Surrogate-model predictions

Within ML-r2SCAN+rVV10, a film of A15 Nb₃Au(111) on tetragonal TaO₂(100) is found to have a work of separation of 2.49 J/m². a film of tetragonal Pt₃Ge(101) on tetragonal CuAlSe₂(103) was studied in ML-r2SCAN+rVV10 (remark: this method failed a lab check: work of separation), where its work of separation equals 1.61 J/m². a film of L12 HfIr₃(110) on cubic LaRh₂(111) was studied in ML-r2SCAN+rVV10, where its work of separation equals 3.9 J/m². Within ML-r2SCAN+rVV10, a film of cubic HfRu(111) on hexagonal TaSi₂(101̄1) is found to have a work of separation of 5.04 J/m².